Values estimated by a neural network for possibly hypothetical materials (not first-principles results).

Q: What does ML-r²SCAN+rVV10 give for Fm-3m Ag(100) on P-4m2 AlGaAs2(001) [zincblende (100)] (remark: this method failed a lab check)?
A: The work per unit area to separate the interface into two free surfaces is 1.2 J/m^2.